Ba2Cd2Cu2S5 [C2/m] by ML-r2SCAN and r2SCAN+rVV10 -> electronic permittivity 6.2
Hg0.1875Mg0.8125S/Al0.25Ga0.75As0.8125Sb0.1875 heterojunction grown on In0.3125Ga0.6875As(001) by ML-HSE06+SOC (remark: this method failed a lab check) -> hole barrier from the first layer into the second -1.9 eV
Ca3InPt3 [Cmcm] by ML-r²SCAN -> shear modulus 30 GPa
wolframite-structured InTaO4(010)–Cd(0001) interface by ML-r2SCAN+rVV10 (remark: this method failed a lab check) -> work of separation 0.8 J/m²
CdInLiSe4Sr [P-1] by ML-HSE06 -> electronic permittivity 5.5
melt-quenched amorphous La40Bi23S37 by ML-r2SCAN with HSE06's shift (remark: a learned potential made the glass; this method failed a lab check) -> predicted Tauc gap 1.8 eV
Zn4SeS3 [P-43m], I on S's site by ML-HSE06 (remark: further charges may be stable) -> transition level above valence band (+1/0) 3.0 eV
CsCa(CO3)F [P-6m2] by ML-HSE06 -> electronic permittivity 2.4